Properties predicted by machine learning for materials that may not exist (not simulated directly)

At the ML-r2SCAN with HSE06's shift level, amorphous Nb91Ta9 oxide (remark: a learned potential made the glass; this method failed a lab check) shows a predicted band gap energy by the Tauc method of 4.15 eV.
At the ML-r2SCAN with HSE06's shift level, amorphous Zr₀.₇₃Na₀.₂₇Ox (remark: a learned potential made the glass; this method failed a lab check) shows a predicted band gap energy by the Tauc method of 5.23 eV.
At the ML-r2SCAN with HSE06's shift level, amorphous Mg51Al27Hf22 oxide (remark: a learned potential made the glass; this method failed a lab check) shows a predicted band gap energy by the Tauc method of 5.42 eV.
At the ML-r2SCAN with HSE06's shift level, amorphous Al62Zr38 oxynitride with 45% N (remark: a learned potential made the glass; this method failed a lab check) shows a predicted band gap energy by the Tauc method of 3.64 eV.
At the ML-r2SCAN with HSE06's shift level, amorphous Se₀.₃₇Te₀.₃₂Zn₀.₂₆Ta₀.₀₅ (remark: a learned potential made the glass; this method failed a lab check) shows a predicted band gap energy by the Tauc method of 1.09 eV.
At the ML-r2SCAN with HSE06's shift level, amorphous W₀.₈Bi₀.₁Hf₀.₁Ox (remark: a learned potential made the glass; this method failed a lab check) shows a predicted band gap energy by the Tauc method of 4.01 eV.
According to ML-r2SCAN with HSE06's shift, amorphous Nb45Ti31W24 oxide (remark: a learned potential made the glass; this method failed a lab check) has a predicted band gap energy by the Tauc method of 4.04 eV.
According to ML-r2SCAN with HSE06's shift, amorphous Si₀.₃₃Al₀.₂₉K₀.₂₄B₀.₁₄Ox (remark: a learned potential made the glass; this method failed a lab check) has a predicted band gap energy by the Tauc method of 6.24 eV.
According to ML-r2SCAN with HSE06's shift, amorphous Hf73Al27 oxynitride with 50% N (remark: a learned potential made the glass; this method failed a lab check) has a predicted band gap energy by the Tauc method of 3.41 eV.
According to ML-r2SCAN with HSE06's shift, amorphous Se₀.₆₇Ga₀.₁₆Te₀.₁As₀.₀₇ (remark: a learned potential made the glass; this method failed a lab check) has a predicted band gap energy by the Tauc method of 1.16 eV.
At the ML-r2SCAN with HSE06's shift level, amorphous Ge32Sb13Se55 (remark: a learned potential made the glass; this method failed a lab check) shows a predicted band gap energy by the Tauc method of 1.10 eV.
According to ML-r2SCAN with HSE06's shift, amorphous aluminum tantalum oxynitride (Al₀.₆₅Ta₀.₃₅O₁.₃₉₂N₀.₃₀₆) (remark: a learned potential made the glass; this method failed a lab check) has a predicted band gap energy by the Tauc method of 4.13 eV.
According to ML-r2SCAN with HSE06's shift, amorphous Si₀.₄₉Al₀.₃₂La₀.₁₅Ti₀.₀₄Ox (remark: a learned potential made the glass; this method failed a lab check) has a predicted band gap energy by the Tauc method of 5.19 eV.
At the ML-r2SCAN with HSE06's shift level, amorphous AlLaOx (Al:La = 55:45) (remark: a learned potential made the glass; this method failed a lab check) shows a predicted band gap energy by the Tauc method of 5.74 eV.
According to ML-r2SCAN with HSE06's shift, amorphous Sc72Si28 oxynitride with 25% N (remark: a learned potential made the glass; this method failed a lab check) has a predicted band gap energy by the Tauc method of 4.25 eV.
According to ML-r2SCAN with HSE06's shift, amorphous HfZrTiOx (Hf:Zr:Ti = 54:36:10) (remark: a learned potential made the glass; this method failed a lab check) has a predicted band gap energy by the Tauc method of 4.49 eV.